# Approximate values from a learned model for known or invented materials

Crystal & Symmetry & Case & Theory & Remark & Result \\
\hline
K3Rb12Co2CuO9 & P21, #4 & - & ML-DFT-r2SCAN & without LO-TO splitting & highest Γ-point phonon frequency 669 cm⁻¹ \\
Sb2S3 & Pnma, #62 & Bi-on-S substitution, in the growth that favours it most & ML-r²SCAN+rVV10 with HSE06 band edges & further charges may be stable & E_form (E_F at midgap) 1.15 eV \\
amorphous Hf/Ti-doped Y2O3 (12 cation % Hf and 6 cation % Ti) & - & - & ML-DFT-r2SCAN & a learned potential made the glass & static dielectric constant 19.3 \\
In0.1875Al0.8125N/In0.3125Al0.1875Ga0.5N on GaN(0001) & - & - & ML-HSE06 with spin–orbit coupling & this method failed a lab check & electron barrier from In0.1875Al0.8125N into In0.3125Al0.1875Ga0.5N -0.94 eV \\